Calculated results with some random noise added

Q: What does approximate HSE06 give for substitutional Pt complexed with a Li interstitial defect (Pt$_{Si}$–Li$_{i}$) in diamond cubic Si (space group Fd$\bar{3}$m)?
A: The (+/0) defect level below the bottom of the conduction band is 1.23 eV.